These calculated values have been blurred a little, so none is exact

1. BN (space group F-43m), interstitial Al atom [+3], zinc-blende: approximate HSE06 migration barrier (in all three dimensions) 2.7 eV
2. anatase TiO2, W on interstitial sites with charge +6: approximate HSE06 (remark: In r2SCAN a form with the displaced host atom further from the guest, or the host further rearranged, lies up to 0.5 eV below the lowest compact form) hopping barrier for long-range diffusion (in all three dimensions) 2.89 eV
3. diamond cubic Si, In substituting for Si in the first coordination shell of an interstitial Si atom: approximate HSE06 energy lowering upon pairing, In_Si(-1) + Si_i(+2) → In_Si–Si_i(+1) 1.38 eV
4. bixbyite Y2O3, F substituting for O with Ge substituting for Y as its nearest neighbour: approximate HSE06 E_B (neutral) 3.25 eV
5. 4H-SiC, nearest-neighbour pair of P substituting for Si and P on the Si sublattice: approximate HSE06 binding energy at E_F = mid-gap -0.23 eV
6. α-quartz SiO2, complex of N replacing an O atom and a vacancy on the O site: approximate HSE06 (remark: N_O–v_O(+2) has rearranged away from the named sites; N_O–v_O(+1) has rearranged away from the named sites) location of ε(+2/+1) above the valence band edge 0.52 eV
7. bulk 2H-MoS2, C_S-Cl_S pair: approximate HSE06 pair binding energy at total charge +1 -0.05 eV
8. tetragonal SrTiO3, H interstitial beside substitutional La on the Sr sublattice: approximate HSE06 (remark: sensitive to the host's soft mode; the perfect host can distort, which the reference lacks) complex binding energy, La_Sr(+1) + H_i(+1) → La_Sr–H_i(+2) 0.13 eV
9. rock-salt MgO, Li(Mg) diffusing via V(Mg), q = -3: approximate r2SCAN (remark: The guest and the vacancy have formal charges of one sign, so they may repel, and be kept together only by the definition) migration barrier (in all three dimensions) 1.41 eV
10. zircon-type HfSiO4, complex of one Y atom in place of a host Hf atom and La occupying one Hf site at nearest-neighbour separation: approximate HSE06 binding energy (attraction positive) for La_Hf(0) + Y_Hf(-1) → La_Hf–Y_Hf(-1) -0.03 eV
11. InGaZnO4 (space group P2/m), nearest-neighbour pair of a vacant Ga site and one Hf atom in place of a host In atom, an ordered alloy: approximate HSE06 (remark: Hf_In–v_Ga(+3) can rearrange into a lower defect; the host may rearrange around Hf_In–v_Ga(+3); Hf_In–v_Ga(+2) can rearrange into a lower defect; the host may rearrange around Hf_In–v_Ga(+2); Hf_In–v_Ga can rearrange into a lower defect) distance of the +3/+2 level below the conduction band 2.62 eV
12. GaN (space group P63mc), Ni on interstitial sites [+2], wurtzite, unpaired electrons: 2: approximate r2SCAN energy barrier for diffusion (excluding formation) (within the (0 0 1) plane) 1.46 eV